ML estimates for materials that may not exist (not calculations).

We ran an ML model of a dielectric-dependent hybrid with spin–orbit coupling on the interface of YInO₃ with BiScO₃ on a (001) SrHfO₃ substrate (remark: this method failed a lab check) and found that its conduction band offset E_c(BiScO₃) − E_c(YInO₃) is -0.64 eV.